Properties predicted by machine learning for real and hypothetical materials (not first-principles results)

SrSn(SbO$_{4}$)$_{2}$ (P$\bar{1}$, #2) / ML-HSE06 / predicted SOC-corrected minimum direct gap 3.8 eV